Machine-learning estimates, not calculations

wurtzite ZnO (P63mc), Li on Zn's site next to Mo on Zn's site | ML-estimated DFT-HSE06 (remark: shallow levels aren't counted) | (+/0) thermodynamic transition level above the valence band edge: 2.34 eV
SiC (F-43m), S migration by the vacancy mechanism, 3C, on C's site, paired with a vacancy of C, charge -1 | estimated DFT-r2SCAN | migration barrier: 3.91 eV
rutile GeO₂ (P4₂/mnm), substitutional Nb impurity at the Ge site complexed with a substitutional Mo impurity at the Ge site (Nb_Ge–Mo_Ge) | ML-estimated DFT-HSE06 | E_bind (positive means attraction) for neutral pair from neutral constituents: 0.43 eV
m-HfO₂, substitutional Li impurity at the Hf site complexed with a substitutional Ag impurity at the Hf site (Li_Hf–Ag_Hf) | ML-estimated DFT-HSE06 (remark: shallow levels aren't counted) | (5-/6-) thermodynamic transition level above the valence band edge: 2.9 eV
monoclinic ZrO2 (P21/c), Ba on Zr's site next to Hf on Zr's site | ML-estimated DFT-HSE06 | E_bind (positive means attraction) for (Ba_Zr–Hf_Zr)•• formed from Ba_Zr•• + Hf_Zr×: -0.06 eV
beta-Ga₂O₃, substitutional P impurity at the Ga site complexed with a substitutional Be impurity at the Ga site (P_Ga–Be_Ga) | estimated DFT-HSE06 | E_bind (positive means attraction) for neutral pair from neutral constituents: 2.96 eV
zinc blende GaSb (F4̄3m), substitutional Sn impurity at the Ga site complexed with a substitutional I impurity at the Sb site (Sn_Ga–I_Sb) | ML-DFT-HSE06 | E_bind (positive means attraction) for (I_Sb–Sn_Ga)• formed from I_Sb× + Sn_Ga•: 0.26 eV
2H-WSe₂ (P6₃/mmc), H in an interstitial position complexed with a substitutional Ni impurity at the W site (Hᵢ–Ni_W) | ML-estimated DFT-HSE06 | E_bind (positive means attraction) for neutral pair from neutral constituents: 1.3 eV
alpha-Al₂O₃ (R3̄c), substitutional Ti impurity at the Al site complexed with a substitutional Sc impurity at the Al site (Ti_Al–Sc_Al) | ML-predicted DFT-HSE06 | E_bind (positive means attraction) for (Sc_Al–Ti_Al)• formed from Sc_Al× + Ti_Al•: 0.13 eV
rutile SnO2 (P42/mnm), La on Sn's site next to Ti on Sn's site | ML-DFT-HSE06 (remark: shallow levels aren't counted) | (+/0) thermodynamic transition level above the valence band edge: 0.54 eV
CaF₂ (Fm3̄m), Au diffusing interstitially, fluorite-type, charge state +1 | surrogate DFT-HSE06 | migration barrier: 1.03 eV
wurtzite AlN (P6₃mc), N vacancy complexed with a substitutional Re impurity at the Al site (V_N–Re_Al) | ML-estimated DFT-HSE06 | E_bind (positive means attraction) for (Re_Al–V_N)••• formed from Re_Al•• + V_N•: -0.88 eV
wurtzite GaN (P63mc), Cd on Ga's site next to Ti on Ga's site | estimated DFT-HSE06 (remark: shallow levels aren't counted) | (+/0) thermodynamic transition level above the valence band edge: 0.06 eV
bixbyite In₂O₃, substitutional Ti impurity at the In site complexed with a substitutional Si impurity at the In site (Ti_In–Si_In) | ML-estimated DFT-HSE06 | E_bind (positive means attraction) for Fermi level at the conduction band minimum: -0.03 eV
hexagonal BN, B vacancy complexed with a substitutional Mg impurity at the B site (V_B–Mg_B) | ML-predicted DFT-HSE06 | E_bind (positive means attraction) for (Mg_B–V_B)′ formed from Mg_B× + V_B′: 3.23 eV
beta-Si3N4 (P63/m), Be on Si's site next to Mg on Si's site | ML-predicted DFT-HSE06 (remark: shallow levels aren't counted) | (2-/3-) thermodynamic transition level above the valence band edge: 2.18 eV
diamond cubic Si (Fd3̄m), Mn in an interstitial position complexed with a substitutional N atom (Mnᵢ–N_Si) | ML-predicted DFT-HSE06 (remark: shallow levels aren't counted) | (+/0) thermodynamic transition level above the valence band edge: 0.54 eV
ordered Hf₀.₅Zr₀.₅O₂ (Pc), Zr vacancy complexed with a substitutional Al impurity at the Hf site (V_Zr–Al_Hf), chemically ordered alloy | ML-estimated DFT-HSE06 | E_bind (positive means attraction) for (Al_Hf–V_Zr)′′′ formed from Al_Hf′ + V_Zr′′: 0.52 eV
MgO (Fm-3m), In on Mg's site next to La on Mg's site | estimated DFT-HSE06 | E_bind (positive means attraction) for (In_Mg–La_Mg)× formed from In_Mg× + La_Mg• + e⁻: 0.45 eV
zinc blende GaAs, vanadium in an interstitial position complexed with H in an interstitial position | ML-estimated DFT-HSE06 | E_bind (positive means attraction) for (Hᵢ–vanadiumᵢ)•• formed from Hᵢ• + vanadiumᵢ•: 0.22 eV
alpha-quartz SiO2 (P3221), Mg on Si's site next to interstitial Si | estimated DFT-HSE06 | E_bind (positive means attraction) for neutral pair from neutral constituents: 8.43 eV
Si2N2O (Cmc21), Cu on Si's site next to Na on Si's site | estimated DFT-HSE06 (remark: shallow levels aren't counted) | (-/2-) thermodynamic transition level below the conduction band edge: 4.57 eV
zinc blende Si₀.₅Ge₀.₅ (F4̄3m), substitutional Sn impurity at the Ge site complexed with a substitutional Mg impurity at the Si site (Sn_Ge–Mg_Si), chemically ordered alloy | ML-estimated DFT-HSE06 | E_bind (positive means attraction) for (Mg_Si–Sn_Ge)× formed from Mg_Si× + Sn_Ge×: 0.32 eV
C (Fd-3m), interstitial F next to interstitial Ni | estimated DFT-HSE06 | E_bind (positive means attraction) for neutral pair from neutral constituents: 3.98 eV
AlAs (F-43m), P migration by the interstitial mechanism, zinc-blende, charge -1 | estimated DFT-HSE06 | migration barrier: 0.94 eV
Y2O3 (Ia-3), Mn migration by the interstitial mechanism, bixbyite, charge +4 | estimated DFT-r2SCAN | migration barrier: 1.74 eV
TiO₂ (P4₂/mnm), Ba diffusing interstitially, rutile, charge state +2 | surrogate DFT-r2SCAN | migration barrier: 1.59 eV
ZnSe (F-43m), Re migration by the vacancy mechanism, zinc-blende, on Zn's site, paired with a vacancy of Zn, charge -2 | ML-DFT-r2SCAN | migration barrier: 1.72 eV
CdTe (F-43m), Ti migration by the interstitial mechanism, zinc-blende, charge +4 | ML-DFT-r2SCAN | migration barrier: 1.34 eV